A fitted model's guesses for possibly hypothetical materials

ML-r²SCAN+rVV10 with HSE06 band edges run on KF(100)/HfO2(001) [Pbca] interface finished: valence band step from HfO2 to KF = -1.56 eV
ML-r²SCAN+rVV10 with HSE06 band edges run on ScNiSb(100)/SiS2(100) interface finished: valence band step from SiS2 to ScNiSb = 2.99 eV
ML-r²SCAN+rVV10 with HSE06 band edges run on HfO2(010) [Pbca]/Ag3AsS4(010) interface finished: valence band step from Ag3AsS4 to HfO2 = -2.23 eV
ML-r²SCAN+rVV10 with HSE06 band edges run on F-43m AlP(110) on I41/a AgTcO4(001) finished: valence band step from AgTcO4 to AlP = 1.60 eV
ML-r²SCAN+rVV10 with HSE06 band edges run on Pna21 CdP2(100) on I4/mcm SrS2(001), fit 2 finished: valence band step from SrS2 to CdP2 = -0.01 eV
ML-r²SCAN+rVV10 with HSE06 band edges run on hexagonal BN(0001)/hexagonal Si3N4(0001) interface finished: valence band step from Si3N4 to BN = -0.84 eV
ML-r²SCAN+rVV10 with HSE06 band edges run on Bi12GeO20(110)/SiC(110) [F-43m] interface finished: valence band step from SiC to Bi12GeO20 = -0.86 eV
ML-r²SCAN+rVV10 with HSE06 band edges run on ZnF2(110)/TiPtSn(110) interface finished: valence band step from TiPtSn to ZnF2 = -4.57 eV
ML-r²SCAN+rVV10 with HSE06 band edges run on SrMg2Sb2(10-11)/La2SiO5(100) interface finished: valence band step from La2SiO5 to SrMg2Sb2 = 3.76 eV
ML-r²SCAN+rVV10 with HSE06 band edges run on P21/c Ba2TiO4(10-1) on F-43m InP(110) finished: valence band step from InP to Ba2TiO4 = -2.52 eV
ML-r²SCAN+rVV10 with HSE06 band edges run on Pr2O2S(0001)/IrP3(100) interface (remark: 4f levels left out) finished: valence band step from IrP3 to Pr2O2S = -2.13 eV
ML-r²SCAN+rVV10 with HSE06 band edges run on CaO2(001)/Zn2SnO4(101) [spinel (111)] interface finished: valence band step from Zn2SnO4 to CaO2 = -0.37 eV
ML-r²SCAN+rVV10 with HSE06 band edges run on K2SiF6(110)/c-BN(100) interface, lattice match 2 finished: valence band step from BN to K2SiF6 = -5.21 eV
ML-r²SCAN+rVV10 with HSE06 band edges run on Ca2GeO4(010)/FeAs2(010) interface finished: valence band step from FeAs2 to Ca2GeO4 = -2.53 eV
ML-r²SCAN+rVV10 with HSE06 band edges run on cubic ZrO2(110)/cubic ZnS(110) interface finished: valence band step from ZnS to ZrO2 = -1.74 eV
ML-r²SCAN+rVV10 with HSE06 band edges run on WO3(001)/Sr3GaN3(0001) interface finished: valence band step from Sr3GaN3 to WO3 = -1.93 eV
ML-r²SCAN+rVV10 with HSE06 band edges run on BeO(11-20)/MgTa2O6(100) interface finished: valence band step from MgTa2O6 to BeO = -0.10 eV
ML-r²SCAN+rVV10 with HSE06 band edges run on GaS(0001)/BiO2(100) interface finished: valence band step from BiO2 to GaS = 0.16 eV
ML-r²SCAN+rVV10 with HSE06 band edges run on BaO2(001)/Lu2Si2O7(110) interface finished: valence band step from Lu2Si2O7 to BaO2 = 1.43 eV
ML-r²SCAN+rVV10 with HSE06 band edges run on Sr3P4(110)/Ba3P14(010) interface, lattice match 2 finished: valence band step from Ba3P14 to Sr3P4 = 0.93 eV
ML-r²SCAN+rVV10 with HSE06 band edges run on BaO2(001)/SnO2(100) interface finished: valence band step from SnO2 to BaO2 = 2.62 eV
ML-r²SCAN+rVV10 with HSE06 band edges run on Sr3V2O8(01-12)/cubic C(110) interface finished: valence band step from C to Sr3V2O8 = -1.89 eV
ML-r²SCAN+rVV10 with HSE06 band edges run on Ag2BaGeS4(001)/tetragonal HfO2(001) interface finished: valence band step from HfO2 to Ag2BaGeS4 = 3.24 eV
ML-r²SCAN+rVV10 with HSE06 band edges run on Gd2O3(110)/ZnO(10-10) interface (remark: 4f levels left out) finished: valence band step from ZnO to Gd2O3 = -0.38 eV
ML-r²SCAN+rVV10 with HSE06 band edges run on Te4O9(0001)/SrZn2As2(10-11) interface finished: valence band step from SrZn2As2 to Te4O9 = -3.48 eV
ML-r²SCAN+rVV10 with HSE06 band edges run on hexagonal CdSe(11-20)/trigonal La2O3(01-11) interface, lattice match 2 finished: valence band step from La2O3 to CdSe = 0.99 eV
ML-r²SCAN+rVV10 with HSE06 band edges run on NaCl(100)/AgLaOS(001) interface finished: valence band step from AgLaOS to NaCl = -3.31 eV
ML-r²SCAN+rVV10 with HSE06 band edges run on AlInP2(100) [zincblende (110)]/cubic SrZrO3(100) interface finished: valence band step from SrZrO3 to AlInP2 = 2.21 eV
ML-r²SCAN+rVV10 with HSE06 band edges run on Pnma MgB4(001) on P-3m1 Ge2Sb2Te5(0001) finished: valence band step from Ge2Sb2Te5 to MgB4 = 0.48 eV
ML-r²SCAN+rVV10 with HSE06 band edges run on F-43m YPtSb(110) on F-43m HfPdSn(100) finished: valence band step from HfPdSn to YPtSb = 0.52 eV
ML-r²SCAN+rVV10 with HSE06 band edges run on Pm-3m KMgF3(100) on Pna21 ZnGeN2(010) finished: valence band step from ZnGeN2 to KMgF3 = -3.81 eV
ML-r²SCAN+rVV10 with HSE06 band edges run on LiCl(100)/Sr4P2O(001) interface finished: valence band step from Sr4P2O to LiCl = -3.67 eV